Surrogate-model predictions for real and hypothetical materials:

When the tetragonal LiCo$_{4}$Al$_{3}$(112) surface (#139) is calculated with ML-r2SCAN+rVV10, the electron work function is 4.2 eV.